Formula	Space group	Theory	Frohlich constant for electrons
monoclinic HfGe2O6	No. 15	ML-r²SCAN	2.09
Ca3WO6	C2/m	ML-r²SCAN	3.41
HoMoS4F	P21/c	ML-r²SCAN	1.58
MnCr2TiSe6	R3	ML-r²SCAN+rVV10 and r²SCAN	0.51
triclinic Zr6NS8O33F9	No. 1	ML-r²SCAN	14.3
monoclinic Zn2HgS3	No. 9	ML-r²SCAN	0.60
triclinic selenium disulfide	No. 1	ML-r²SCAN+rVV10 and r²SCAN	0.148
rhombohedral AlTa3P6O24	No. 146	ML-r²SCAN	7.0
tetragonal Mg4SiGe3P6N2	No. 122	ML-r²SCAN	0.371
orthorhombic Sn3Al2Rb2O10	No. 43	ML-r²SCAN	2.53
monoclinic CuAsO2	No. 5	ML-r²SCAN	1.91
orthorhombic InAgLa2S5	No. 36	ML-r²SCAN	1.39